A fitted model's guesses for real and hypothetical materials (not calculations).

Sr3Ru/a-HfSiO4 stack
functional: ML-DFT (r2SCAN)
remark: a learned potential made the glass
unrelaxed work of separation: 2.4 J/m²